Learned estimates of DFT results (not calculations):

formula & symmetry & system & functional & tunnelling percent of conductivity \\
\hline
hexagonal Sc₃AgGeS₇ & P6₃, No. 173 & absolute temperature 300 K & ML-r²SCAN & 20 \\
orthorhombic CaNb₂S₄ & Pnnm, No. 58 & absolute temperature 300 K & ML-r²SCAN & 1 \\
orthorhombic Rb₃MgP₂ & Ibam, No. 72 & absolute temperature 300 K & ML-r²SCAN+rVV10 & 12 \\
orthorhombic PtFeO₃ & Pnma, No. 62 & absolute temperature 300 K & ML-r²SCAN+U & 4 \\
TlGeO3 & P21/m & at 300 K & ML-r²SCAN+rVV10 & 16 \\
orthorhombic In₃SbS₃ & Pmn2₁, No. 31 & absolute temperature 300 K & ML-r²SCAN+rVV10 & 4 \\
NaSr2IO6 & P21/c & at 300 K & ML-r²SCAN & 14 \\
orthorhombic Rb₂SnTe₄ & Pnma, No. 62 & absolute temperature 300 K & ML-r²SCAN & 26 \\
tetragonal Ca₃Cu₂O₄Br₂ & I4/mmm, No. 139 & absolute temperature 300 K & ML-r²SCAN & 8 \\
monoclinic C₆O₁₁(OH)₂ & C2/m, No. 12 & absolute temperature 300 K & ML-r²SCAN & 20 \\
monoclinic Ag₅Hg₅Se₃S₂F₅ & C2/c, No. 15 & absolute temperature 300 K & ML-r²SCAN & 41 \\
orthorhombic SrAl₂B₂O₇ & Cmcm, No. 63 & absolute temperature 300 K & ML-r²SCAN & 12 \\
monoclinic BiCdSe₂Br & C2/m, No. 12 & absolute temperature 300 K & ML-r²SCAN & 24 \\
SbIn2S4 & P4/nnc & at 300 K & ML-r²SCAN+rVV10 & 9 \\
monoclinic CdAl₂O₄ (cadmium aluminate) & P2₁/c, No. 14 & absolute temperature 300 K & ML-r²SCAN+U & 24 \\
CaZn2Ga2N4 & Cm & at 300 K & ML-r²SCAN & 3 \\